Estimated by a model fitted to DFT

Compound	Functional	Remark	Work of separation [J/m²]
Ag (100)/Ba3SiO5 (001)	surrogate r2SCAN+rVV10	this method failed a lab check: work of separation	0.67
Pt (001)/rock salt-type TaC (110)	surrogate r2SCAN+rVV10	this method has passed no lab check, and failed one on pairs that react	4.96
Pm-3m LaPd3(111) on P21/m HfTe3(001)	surrogate r2SCAN+rVV10	-	1.36
HfMo2 (100)/LaFeO3 (100)	surrogate r2SCAN+rVV10	this method failed a lab check: work of separation	2.63